# Surrogate-model predictions for materials that may not exist (not first-principles results)

Calculations on BGe3V8O16 (#115) with ML-DFT-r2SCAN yield a G of 85 GPa.
With ML-DFT-HSE06, we obtain for ZnNb2(P2O7)3 (#14) a predicted energy band gap of 4.49 eV.
Calculations on a (001) slab of Pd5Te4 (#5) with ML-DFT-r2SCAN yield an E_vac − E_F of 4.83 eV.
With ML-r2SCAN+rVV10 with HSE06 band edges, we obtain for the Li3Sb(111) [Fm-3m]/InGaO3(0001) [P63/mmc] heterojunction a valence band offset ΔE_v (positive if lower in InGaO3) of 3.88 eV.
With ML-r2SCAN with hybrid band edges, we obtain for an a-P0.5B0.5O1.09N0.27 gate dielectric on 4H-SiC (remark: a learned potential made the glass; this method failed a lab check) a ΔE_c (barrier for electrons) of 3.85 eV.
Calculations on glassy Zr0.55Al0.28Hf0.17O1.86 with ML-r2SCAN+rVV10 (remark: a learned potential made the glass) yield a modulus of elasticity of 145 GPa.
Calculations on AgVMoTeO8 (#5) with ML-r2SCAN0 yield a low-frequency dielectric constant of 15.4.
With ML-r2SCAN on a learned potential's paths, we obtain for v(N) migration in VN3 (#139) (path: the easiest) a migration energy barrier of 0.97 eV.
Calculations on amorphous Mn60Hf40 oxide with ML-r2SCAN+rVV10 (remark: a learned potential made the glass) yield a per-atom formation energy of -2.52 eV/atom.
With ML-DFT-r2SCAN, we obtain for amorphous Ti58B19Nb23 (remark: a learned potential made the glass; the modulus is about 15% above a fully relaxed glass's) a modulus of elasticity of 123 GPa.
Calculations on a (010) slab of HTcO4 (#60) with ML-r2SCAN+rVV10 yield an IP of 8.77 eV.
With ML-DFT-r2SCAN, we obtain for a (10-10) slab of LiSiBO4 (#146) an IP of 6.80 eV.